ML estimates (not simulated directly)

Ruddlesden-Popper BaLa2Fe2O7 was studied in ML-r2SCAN+U (remark: without LO-TO splitting), where its highest Γ-point phonon frequency equals 627 1/cm.
Within ML-r2SCAN with hybrid band edges, a film of amorphous Zr2Ta2O9 on gallium nitride (remark: a learned potential made the glass; this method failed a lab check) is found to have a CBO (Zr2Ta2O9 − GaN) of 1.3 eV.
Within ML-DFT-r2SCAN, Y8PtSe4Hf3 (R-3m) is found to have a shear elastic modulus of 40 GPa.
the ZrOs2Ga(311) surface (Fm-3m) was studied in ML-DFT-r2SCAN, where its workfunction equals 3.9 eV.